ML estimates.

Calculations on C21H16ClPO [P-1] with ML-HSE06 yield a predicted band gap of 3.96 eV.

Calculations on InAs with a Si0.7Mg0.3O1.7 overlayer with ML-r2SCAN with hybrid band edges (remark: a learned potential made the glass; this method failed a lab check) yield a CBM of Si0.7Mg0.3O1.7 relative to InAs of 4.60 eV.

With ML-r²SCAN, we obtain for amorphous Al48Si34P18 oxide (remark: a learned potential made the glass) a static dielectric constant of 5.17.

With ML-r2SCAN+rVV10 with HSE06 band edges, we obtain for Hf(10-10) [P63/mmc] on AlF3(0001) [R-3c], fit 4 (remark: this method failed a lab check) an electron barrier height of 2.74 eV.

Calculations on a-Si0.53Mg0.47O0.612N0.612 with ML-r2SCAN+rVV10 (remark: a learned potential made the glass) yield a mass per unit volume of 2.89 g cm⁻³.

Calculations on the CaSnO3/LaAlO3 heterojunction on BaSn0.25Ge0.75O3(001) with an ML model of a dielectric-dependent hybrid + spin-orbit coupling (remark: this method failed a lab check) yield a CBM of LaAlO3 relative to CaSnO3 of 1.22 eV.

Calculations on AlAsSe [Pm] with ML-r²SCAN yield an ε∞ (r2SCAN) of 6.32.

With ML-r2SCAN+rVV10, we obtain for monolayer PdS2 contacted by Ta(100) an ideal work of separation (unrelaxed) of 7.19 J m⁻².

With ML-r2SCAN+rVV10, we obtain for P-31m Ta2N(0001) on F-43m CdS(111)A, fit 2 (remark: this method failed a lab check) a W_sep of 2.88 J m⁻².

With ML-r²SCAN, we obtain for Zr6Mn2In4Pt3W3 [Cm] a shear modulus μ of 63 GPa.

Calculations on Sc2Ni3PtGa2 [P3m1] with ML-r²SCAN yield a shear modulus μ of 50 GPa.

Calculations on MnRhZnSn [I-4m2] with ML-r²SCAN yield a shear modulus μ of 41.1 GPa.

With ML-HSE06, we obtain for a Sb-on-Ge substitution (Sb(Ge)) in Ag2GeO3 [P212121] (remark: further charges may be stable) a (1+/0) level relative to the valence band maximum of 1.16 eV.

Calculations on the (0001) surface of YHf2Ta10SnC8 [P31m] with ML-r²SCAN yield a WF of 4.43 eV.

With ML-r2SCAN+rVV10 with HSE06 band edges, we obtain for Al(111) [Fm-3m] on BaNiO3(11-20) [P63/mmc] (remark: this method failed a lab check) an electron barrier height of 0.49 eV.

Calculations on the InAs1−xPx (x = 0.375)/Cd0.4375Mg0.5625S0.375Se0.625 heterojunction on In0.625Al0.375As(001) with ML-HSE06 + spin-orbit coupling (remark: this method failed a lab check) yield a VBM of InAs0.625P0.375 relative to Cd0.4375Mg0.5625S0.375Se0.625 of 1.36 eV.

With ML-r²SCAN, we obtain for a (0001)-oriented surface of Co2RuIn [P63/mmc] a WF of 4.44 eV.

With ML-r2SCAN+rVV10, we obtain for amorphous 78HfO2·14Ga2O3·7.9La2O3 (remark: a learned potential made the glass) an E of 127 GPa.

Calculations on an O-on-P substitution (O(P)) in MgBeSn2P4 [I-4] with ML-r2SCAN with HSE06 band edges (remark: further charges may be stable) yield a (1+/0) level relative to the valence band maximum of 0.52 eV.

With ML-r²SCAN, we obtain for a (11-20)-oriented surface of Sr4ZrO6 [R-3c] an ionization potential of 4.11 eV.

With ML-r²SCAN, we obtain for Ti2MoB2 [Cmmm] a formation energy of -0.71 eV per atom.

Calculations on amorphous Si24As58S18 with ML-r2SCAN+D3 (remark: a learned potential made the glass) yield an energy of formation of -0.14 eV per atom.

With ML-r2SCAN+rVV10, we obtain for the Bi3Te4 bilayer (remark: this method failed a lab check) a work of separation W_sep of 0.332 J m⁻².

Calculations on a (100)-oriented surface of RhPd14Zn [Amm2] with ML-r²SCAN yield an Ead of H using r²SCAN of -0.67 eV.